Rough figures, taken from calculations and perturbed at random

compound & space group & system & functional & remark & result \\
\hline
alpha-quartz SiO2 & - & As-on-Si substitution immediately neighbouring Al occupying one Si site & approximate HSE06 & - & binding energy evaluated at the valence band's top 0.87 eV \\
zinc-blende GaAs & - & vacancy on the gallium site & approximate HSE06 & v_Ga can rearrange into a lower defect & charge transition level (-1/-2) below the conduction band minimum 0.73 eV \\
InGaZnO4 & P2/m & N on the O sublattice and substitutional Si on the Ga site side by side, an ordered alloy & approximate HSE06 & - & binding energy with pair and constituents neutral 1.67 eV \\
bixbyite In2O3 & - & complex of a vacancy on the In site and a V_O vacancy & approximate HSE06 & the host may rearrange around v_In–v_O(+2) & +2/-1 ionization level above the VBM 1.31 eV \\
wurtzite GaN & - & complex of Li substituting for Ga and Zn at a Ga site & approximate HSE06 & - & binding energy of the complex formed via Li_Ga(0) + Zn_Ga(-1) → Li_Ga–Zn_Ga(-1) -0.02 eV \\
C & Fd-3m & first-neighbour pair formed by one Al atom in place of a host C atom and the Al-on-C substitution & approximate HSE06 & - & binding energy associated with Al_C(-1) + Al_C(-1) → Al_C–Al_C(-2) -3.83 eV \\
wurtzite AlN & - & Sc at a site normally held by Al as a nearest neighbour of a single N vacancy & approximate HSE06 & - & thermodynamic -1/-2 level above the valence band 5.36 eV \\
monoclinic ZrO2 & P21/c & Sc_Zr substitutional defect as a nearest neighbour of Si occupying one Zr site & approximate HSE06 & some electrons of Sc_Zr–Si_Zr(-2) may be the host's own; some electrons of Sc_Zr–Si_Zr(-3) may be the host's own & ε(-2/-3) − E_V 5.36 eV \\
4H-silicon carbide & No. 186 & complex of a vanadium substitutional on silicon and interstitial fluorine & approximate DFT-HSE06 & - & pair binding energy (energy released on pairing) for neutral defects 1.56 eV \\
tetragonal SrTiO3 & - & nearest-neighbor pair of a vacant O site and Al substituting for Ti & approximate HSE06 & sensitive to the host's soft mode; the perfect host can distort, which the reference lacks & stabilization energy of the pair in Al_Ti(0) + v_O(+2) → Al_Ti–v_O(+2) 0.68 eV \\
WSe2 & - & diffusing B interstitials in charge state -1, bulk 2H & approximate r2SCAN & - & migration barrier (within the (0 0 1) plane) 1.39 eV \\
h-BN & P63/mmc & one Al atom in place of a host B atom with Mg at a site normally held by B as its nearest neighbour & approximate HSE06 & Al_B–Mg_B(-1) is lower with its parts further apart & charge-conserving binding energy for Al_B(0) + Mg_B(-1) → Al_B–Mg_B(-1) 0.85 eV \\
silicon & - & P at a site normally held by Si paired with substitutional As on the Si site at nearest-neighbour distance & approximate HSE06 & - & depth of the +2/+1 level below the CBM 0.48 eV \\
Co & P63/mmc & Mg_Co–V_Co pair, hcp & approximate r2SCAN & - & diffusion barrier (in all three dimensions) 0.85 eV \\
α-Al2O3 & - & Cu_i defect and one N atom in place of a host O atom on neighbouring sites & approximate HSE06 & - & binding energy (attraction positive) for N_O(+1) + Cu_i(+2) → N_O–Cu_i(+3) 0.08 eV \\
InP & F-43m & B migration by the vacancy mechanism, zinc-blende, on In's site, paired with a vacancy of In, charge -3 & approximate r2SCAN & - & migration barrier (in all three dimensions) 2.87 eV \\